formula	symmetry	theory	SOC-induced conduction-band spin splitting [meV]
Cs2CaCd2O4	C2/m	ML-r2SCAN + spin-orbit coupling	0
Sr3ZrO5	Cmcm	ML-r2SCAN + spin-orbit coupling	0
C14H11BrN2O4	P-1	ML-r2SCAN + spin-orbit coupling	0
Ra3Ag12Te3As2O16	Pbam	ML-r2SCAN + spin-orbit coupling	0
ordered Cs0.75Na0.25Au	Pmmm	ML-r2SCAN + spin-orbit coupling	0
Cs3InOS2	C2/m	ML-r2SCAN + spin-orbit coupling	0
Mg6Te5S	C2/m	ML-r2SCAN + spin-orbit coupling	0
Y2Cu2O2SeS	P4mm	ML-r2SCAN + spin-orbit coupling	0
Na2Sn3O4	Immm	ML-r2SCAN + spin-orbit coupling	0
Fr2ZrTe3O12	R-3m	ML-r2SCAN + spin-orbit coupling	0
Sr2CaV2O8	R-3m	ML-r2SCAN + spin-orbit coupling	0
C11H17FO2	P-1	ML-r2SCAN + spin-orbit coupling	0
BaSbO2At	Cmcm	ML-r2SCAN + spin-orbit coupling	0
SrMgSn2Se4	P2/m	ML-r2SCAN + spin-orbit coupling	0
O2H7N4SBr	P-1	ML-r2SCAN + spin-orbit coupling	0
ordered HfSe0.5S1.5	C2/m	ML-r2SCAN + spin-orbit coupling	0
CaRhF6	R-3	ML-r2SCAN + spin-orbit coupling	0
Sr4TlNbO8	Cmmm	ML-r2SCAN + spin-orbit coupling	0
Cs(NH3)2Cl	C2/c	ML-r2SCAN + spin-orbit coupling	0
KLiPbSe2	C2/m	ML-r2SCAN + spin-orbit coupling	0
CsV(AsO4)2	C2/m	ML-r2SCAN + spin-orbit coupling	0
C10H13NO2S	P-1	ML-r2SCAN + spin-orbit coupling	0
CaLaBiO	R3m	ML-r2SCAN + spin-orbit coupling	6
LiFeAlH6	R3m	ML-r2SCAN + spin-orbit coupling	2
strontium scandate	Cmcm	ML-r2SCAN + spin-orbit coupling	0
AsSe2	C2	ML-r2SCAN + spin-orbit coupling	29
MgAu2S2	C222	ML-r2SCAN + spin-orbit coupling	11
Ba2AgP	R-3m	ML-r2SCAN + spin-orbit coupling	0
NpHTe2	R3m	ML-r2SCAN + spin-orbit coupling	79
ordered Cs0.5K0.5H8N3	P-3m1	ML-r2SCAN + spin-orbit coupling	0
Ba4GeP4	P-1	ML-r2SCAN + spin-orbit coupling	0
CdNb2O(P4O13)(P2O7)	C2/m	ML-r2SCAN + spin-orbit coupling	0